Estimates from a network trained on simulations for real and hypothetical materials

- W(110) on top of LaScO<sub>3</sub>(010) (orthorhombic perovskite structure): ML-r2SCAN+rVV10 (remark: this method failed a lab check) ideal work of separation 1.84 J/m²